# Machine-learning estimates for possibly hypothetical materials (not first-principles results)

compound	space group	case	functional	remark	result
Sn3Ni2Cu2Fe8Sc3	P-3m1	-	ML-r2SCAN	-	plasma frequency 2.7 eV
Co17Zr2	P63/mmc	neutral V_Co defect, cobalt-rich environment	ML-r2SCAN	-	formation energy 1.4 eV
BeSiN2 (beryllium silicon nitride)	Pna21	W_Be defect	ML-DD-RSH-CAM	further charges may be stable	transition level above valence band (0/-1) 6.0 eV
Na7C8S3	Pmm2	-	ML-r2SCAN	-	shear modulus 33 GPa
CrGaO3	C2/m	-	ML-r2SCAN+U	-	shear modulus 82 GPa
LaPt5 on AlSb(001)	-	-	ML-r2SCAN with HSE06 band edges	this method failed a lab check	electron barrier 1.0 eV
CuY16Si11	P-4	-	ML-r2SCAN	-	shear modulus 43 GPa
NaMnScTeO6	P21	-	ML-r2SCAN	-	shear modulus 61 GPa
TlSc3Tb4O12	P-1	temperature: 300 K	ML-r2SCAN	-	isotopically pure lattice thermal conductivity 2.9 W/(m K)
P-3m1 MgO2H2(0001) on R-3c Al2O3(0001), fit 2	-	-	ML-r2SCAN+rVV10 with HSE06 band edges	-	valence offset (film less substrate) -1.5 eV
SrHf0.5Ti0.5O3/KNbO3 heterostructure on Sr0.5Ca0.5TiO3(001)	-	-	an ML model of a dielectric-dependent hybrid + spin-orbit coupling	this method failed a lab check	electron barrier from the first layer into the second -1.7 eV
Si	Cmcm	C on Si's site	ML-r2SCAN with HSE06 band edges	further charges may be stable	transition level above valence band (+1/0) 0.0 eV
Zn2TeSe	Cm	Te on Zn's site	ML-HSE06	further charges may be stable	transition level above valence band (+1/0) 0.7 eV
amorphous Ge0.18Te0.14S0.68	-	-	ML-r2SCAN+rVV10	a learned potential made the glass	density 3.0 g/cm³
Y4C5(100)/La2SiO5(100)	-	-	ML-r2SCAN+rVV10 with HSE06 band edges	this method failed a lab check	electron barrier 1.7 eV
Pt12Ni2CuMg24	C2/m	-	ML-r2SCAN	without LO-TO splitting	highest zone-center phonon 331 cm-1